Machine-learning estimates, not calculations

Formula, Method, Remark, Work of separation per unit area [J m-2]
B2 TiRe(100) on β-Mo2N(001), ML-predicted r²SCAN+rVV10, -, 6.56
Pm-3m TmTl(110) on P-43m Cu3VS4(100), ML-predicted r²SCAN+rVV10, this method failed a lab check: work of separation, 1.79
hexagonal MoN(11-20) on rhombohedral Bi2Te2Se(0001), ML-predicted r²SCAN+rVV10, this method failed a lab check: work of separation, 1.22
CrB-type NiB(010) on hexagonal Nb2GaC(0001), ML-predicted r²SCAN+rVV10, -, 4.48
hexagonal Ti2GaC(10-10) on tetragonal FePd(101), ML-predicted r²SCAN+rVV10, -, 2.41
Pm-3m LaMg(110) on P6422 TaSi2(10-10), ML-predicted r²SCAN+rVV10, -, 2.97
rhombohedral BaTiO3(11-20) on tetragonal HgI2(001), ML-predicted r²SCAN+rVV10, -, 0.32
fcc Ac(100) on hexagonal MgB2(10-10), ML-predicted r²SCAN+rVV10, -, 3.26